Estimates, from a fitted model

# ML-estimated Debye characteristic temperature [K]; ML-estimated melting temperature T_m [kelvin]
H6 N4 O7 Ti3 404 690
Cd0.99CsDyTe3Zn0.01 137 1300
La0.05Pr0.95 150 1200
In1 S3 (Cmcm, no. 63) 216 900
LaAl1.1Si0.9 458 1900
Li4Mg8Si5 538 1200
In1 Pd2 236 1500
Ho2 Se3 Si2 270 1600
Mn2Cu2NiSe0.8S1.2N2 303 1200
Bi5 Ce3 Zr1 167 1600
Pd1 Si3 Y1 403 1500
Co6 Ge1 W6 385 1900
Nb1 Pd2 Sn1 172 1600
Tm3As6Se20 181 860
Ga3ReS8 249 1200
Cr2 F2 O1 Pt2 Sr2 267 1600
Au1 Gd3 La1 Ni4 Sn7 245 1400
Hg2 Pd1 Ti1 177 1200
As2 K1 Sn2 204 970
Cd1 S3 Sr2 272 1600
Mg2GeO3.97S0.03 639 2100
Au0.54Fe0.46 233 1400
Mg1 Mn1 Nd1 226 1000
Mg2 Se2 Sr1 279 1600
Ga4V 336 960
Be2Te7Cl0.78F5.22 179 700
Dy2Ge1.6Sn0.4Mg 317 1800
Be2 Ge2 Rh2 Ta4 Tm1 339 2000
C1 O8 Re3 415 1500
Cd2 Si1 273 850
Nb0.9V0.1W 314 2700
Ir1 La1 Zr1 182 1700